| crystal | theory | remark | result |
|---|---|---|---|
| amorphous (Al2O3)0.342(SiO2)0.403(MgO)0.255 | ML-DFT (r2SCAN) | a learned potential made the glass | predicted gap with tail states 4.20 eV |
| amorphous (La2O3)0.48(Al2O3)0.4(Ta2O5)0.12 | ML-DFT (r2SCAN) | a learned potential made the glass | predicted gap with tail states 4.16 eV |
| amorphous Si58Ta34Al8 oxide | ML-DFT (r2SCAN) | a learned potential made the glass | predicted gap with tail states 3.89 eV |
| amorphous Ga18Te76Se6 (at.%) | ML-r²SCAN+D3 | a learned potential made the glass | predicted bandgap energy with band tails omitted 0.94 eV |
| amorphous Al0.48Ta0.3Si0.22O1.02N0.6 | ML-hybrid DFT (HSE06) | a learned potential made the glass | predicted gap with tail states 3.56 eV |
| amorphous As23S77 (at.%) | ML-r²SCAN+D3 | a learned potential made the glass | predicted bandgap energy with band tails omitted 2.20 eV |
| amorphous As13Sb10Se77 (at.%) | ML-hybrid DFT (HSE06) | a learned potential made the glass | predicted bandgap energy with band tails omitted 1.82 eV |
| amorphous SiO2–Sc2O3 (89.5 mol% SiO2, 10.5 mol% Sc2O3) | ML-DFT (r2SCAN) | a learned potential made the glass | predicted gap with tail states 4.50 eV |
| amorphous Si36Sr29Al21Ta14 oxide | ML-DFT (r2SCAN) | a learned potential made the glass | predicted gap with tail states 4.23 eV |
| amorphous Si74Mg26 oxynitride with 22% N | ML-DFT (r2SCAN) | a learned potential made the glass | predicted gap with tail states 3.61 eV |
| amorphous S75As25 | ML-r²SCAN+D3 | a learned potential made the glass | predicted bandgap energy with band tails omitted 2.18 eV |
| amorphous Ge15Sb27Se58 (at.%) | ML-hybrid DFT (HSE06) | a learned potential made the glass | predicted bandgap energy with band tails omitted 1.95 eV |